Machine-learning estimates, not calculations

Task: estimate the surrogate r2SCAN+rVV10 result for the face-centered cubic Rh (111)/cubic BAs (110) interface (remark: this method failed a lab check: work of separation).
Answer: work of separation 3.5 J/m²

Task: estimate the surrogate r2SCAN+rVV10 result for Pm-3m FeRh(100) on I-43d Bi4Ge3O12(100) (remark: this method failed a lab check: work of separation).
Answer: work of separation 2.3 J/m²

Task: estimate the surrogate r2SCAN+rVV10 result for Fm-3m CoSi2(111) on Pm-3m YbPd(110).
Answer: work of separation 2.8 J/m²

Task: estimate the surrogate r2SCAN+rVV10 result for the body-centered cubic Ta (100)/orthorhombic FeAl6 (111) interface.
Answer: work of separation 4 J/m²